Output of a DFT surrogate for possibly hypothetical materials

Formula, Symmetry, Theory, Im ε_inter at ħω = 1.5 eV
Ca₂Pd₆BAs, "R-3m, #166", ML-r2SCAN, 17.0
Ca₂Mg₇Al₃, "P2/m, #10", ML-r2SCAN, 30.5
CaZn2In, Pmma, ML-r2SCAN, 27.6
VW₂Al₈, "C2/m, #12", ML-r2SCAN, 16.9
Te₄GaC₂S, "P-6m2, #187", ML-r2SCAN, 5.64
YPtZn, "P-62m, #189", ML-r2SCAN, 20.3
Ti4In5Al, P4/m, ML-r2SCAN, 24.4
Mg₄Sc₅ZnAg₅PtRh₄, "P3m1, #156", ML-r2SCAN, 14.1
Ti₂AsSe₂, "P-3m1, #164", ML-r2SCAN, 12.6
Al₇GaCu₁₂Rh₄, "R32, #155", ML-r2SCAN, 19.1
Sr3Zn4Al4, I-43m, ML-r2SCAN, 27.6
CaCu₂BS₄, "I-42m, #121", ML-r2SCAN, 1.86
MgCoIr₂O₂₈, "P-3m1, #164", ML-r2SCAN, 2.02
ScRu₄B₄, "I4₁/acd, #142", ML-r2SCAN, 32.7
V₄Ti₅Al, "P4/mmm, #123", ML-r2SCAN, 22.0
Zr₄NiZn, "I422, #97", ML-r2SCAN, 28.3